Machine-learning estimates, not calculations

formula  symmetry  case  theory  remark  result
HZO  Pc, no. 7  F_i-Sr_Hf, an ordered alloy  surrogate HSE06 hybrid DFT  shallow levels aren't counted  (0/-) CTL above the VBM 0.95 eV
zircon-type ZrSiO4  -  Mg_Si-Cl_O  ML-estimated HSE06 hybrid DFT  shallow levels aren't counted  (+/0) CTL above the VBM 1.37 eV
monoclinic hafnium oxide  P21/c, no. 14  H_i-Mn_Hf  ML-HSE06 hybrid DFT  shallow levels aren't counted  (-/2-) CTL above the VBM 4.47 eV
wurtzite aluminum nitride  P63mc, no. 186  Se_N-Ga_Al  ML-estimated HSE06 hybrid DFT  shallow levels aren't counted  (3+/+) CTL above the VBM 0.08 eV
cuprous oxide  Pn-3m, no. 224  H_i-S_O  surrogate HSE06 hybrid DFT  shallow levels aren't counted  (+/0) CTL above the VBM 0.92 eV
4H-SiC  P63mc  Be on Si's site next to Sn on C's site  ML-predicted HSE06 hybrid DFT  shallow levels aren't counted  (0/-) CTL above the VBM 1.61 eV
A-type lanthanum oxide  -  O_i-Te_O  estimated HSE06 hybrid DFT  shallow levels aren't counted  (2+/0) CTL above the VBM 2.09 eV
2H-tungsten disulfide  -  Li_i-Zn_W  ML-estimated HSE06 hybrid DFT  shallow levels aren't counted  (0/-) CTL above the VBM 0.12 eV
2H-tungsten diselenide  P63/mmc, no. 194  V_W-F_Se  estimated HSE06 hybrid DFT  shallow levels aren't counted  (-/2-) CTL above the VBM 0.95 eV
β-Ga2O3  C2/m  Fe on Ga's site next to Te on O's site  ML-estimated HSE06 hybrid DFT  shallow levels aren't counted  (6+/5+) CTL above the VBM 0.37 eV
IGZO  P2/m, no. 10  H_i-Be_Ga, an ordered alloy  estimated HSE06 hybrid DFT  shallow levels aren't counted  (+/0) CTL above the VBM 0.22 eV
diamond cubic Si  Fd-3m  Ag on Si's site next to P on Si's site  ML-HSE06 hybrid DFT  shallow levels aren't counted  (+/0) CTL above the VBM 0.31 eV
hafnium silicate  I41/amd, no. 141  F_i-Nb_Si  ML-predicted HSE06 hybrid DFT  shallow levels aren't counted  (2+/+) CTL above the VBM 0.22 eV
zinc-blende SiGe  F-43m  Sb on Si's site next to interstitial H, an ordered alloy  ML-HSE06 hybrid DFT  shallow levels aren't counted  (2+/0) CTL above the VBM 0.06 eV
rhombohedral lanthanum aluminate  -  Sn_La-Cu_Al  ML-HSE06 hybrid DFT  shallow levels aren't counted  (0/-) CTL above the VBM 2.73 eV
bixbyite indium oxide  Ia-3, no. 206  Se_O-Se_O  estimated HSE06 hybrid DFT  shallow levels aren't counted  (4+/2+) CTL above the VBM 0.79 eV
magnesium oxide  Fm-3m, no. 225  Sn_Mg-Na_Mg  ML-estimated HSE06 hybrid DFT  shallow levels aren't counted  (+/-) CTL above the VBM 4.94 eV
theta-alumina  -  Na_Al-Mo_Al  ML-estimated HSE06 hybrid DFT  shallow levels aren't counted  (+/0) CTL above the VBM 1.75 eV
CuAu-I ordered As2GaIn  P-4m2, no. 115  Si_In-Cl_As, an ordered alloy  ML-HSE06 hybrid DFT  shallow levels aren't counted  (3+/2+) CTL above the VBM 0.13 eV
beta-Si3N4  P63/m  Mg on Si's site next to interstitial Fe  ML-estimated HSE06 hybrid DFT  shallow levels aren't counted  (-/2-) CTL above the VBM 4.55 eV
tetragonal strontium titanate  I4/mcm, no. 140  Si_Sr-Mo_Sr  surrogate HSE06 hybrid DFT  shallow levels aren't counted  (3+/+) CTL above the VBM 2.94 eV
zinc-blende aluminum arsenide  -  H_i-Hf_Al  ML-HSE06 hybrid DFT  shallow levels aren't counted  (2+/0) CTL above the VBM 0.48 eV
monoclinic zirconia  P21/c, no. 14  N_i-Sr_Zr  ML-HSE06 hybrid DFT  shallow levels aren't counted  (3-/4-) CTL above the VBM 4.09 eV
cubic calcium fluoride  -  K_i-Mg_Ca  surrogate HSE06 hybrid DFT  shallow levels aren't counted  (0/-) CTL above the VBM 9.14 eV
wurtzite GaN  P63mc  Ca on Ga's site next to interstitial Na  ML-predicted HSE06 hybrid DFT  shallow levels aren't counted  (+/0) CTL above the VBM 0.19 eV
carbon  Fd-3m, no. 227  F_C-Be_C  surrogate HSE06 hybrid DFT  shallow levels aren't counted  (+/0) CTL above the VBM 1.45 eV
α-beryllium oxide  -  V_O-Ga_O  ML-HSE06 hybrid DFT  shallow levels aren't counted  (0/-) CTL above the VBM 5.02 eV
cubic yttrium oxide  Ia-3, no. 206  Sc_Y-Mo_Y  ML-HSE06 hybrid DFT  shallow levels aren't counted  (2+/+) CTL above the VBM 2.6 eV
quartz (silica)  P3221, no. 154  Cu_i-V_O  estimated HSE06 hybrid DFT  shallow levels aren't counted  (0/-) CTL above the VBM 6.13 eV
cubic scandium oxide  -  F_O-As_Sc  estimated HSE06 hybrid DFT  shallow levels aren't counted  (3-/5-) CTL above the VBM 5.69 eV
Si2N2O  Cmc21  As on N's site next to Mg on Si's site  ML-estimated HSE06 hybrid DFT  shallow levels aren't counted  (3+/2+) CTL above the VBM 0.91 eV
quartz-type germanium dioxide  -  vanadium interstitial neighboring the C interstitial  ML-HSE06 hybrid DFT  shallow levels aren't counted  (+/0) CTL above the VBM 3.68 eV